Estimates, from a fitted model

# ML-estimated volume per atom [Å³]; ML-estimated melting point [K]
Na2Mn3TiO8 is 10.95 1556
SiH4S2O10 is 10.32 572
NaTl2I3 (No. 148) is 37.9 640
Cs2KTlF6 is 20.3 1124
YP2BiO8 is 12.99 1494
V2BiO6 is 12.48 1300
Ni3P4(OF)6 is 13.05 870
NdC4B is 11.69 2297
Ag4SI2O4 (No. 33) is 20.0 812
Ca6Pr3I19 is 41.0 1010
NaTaMoO5 is 12.11 1611
Rb5K2PrF10 is 21.2 1076
La5Zr2AgS5O7 (No. 62) is 18.05 1993
Na0.98Mn0.05Ba0.95O2 is 16.80 1359
Ta2Co3NiO9 is 10.66 1871
RbHgI2.4Br0.6 (No. 33) is 42.0 582
Ga6InBH4 is 14.86 547
Ba2Ca2VF12 is 14.40 1199
Ba2SnSe3Cl2 is 30.2 1126
gallium oxychloride is 18.45 1004
TiTeO4 is 13.04 1236
Ga6Fe4Bi4Te21 is 29.6 903
Ag3As0.9Sb0.1S3 is 21.2 746
TbRh0.95B0.05O3 is 11.41 2021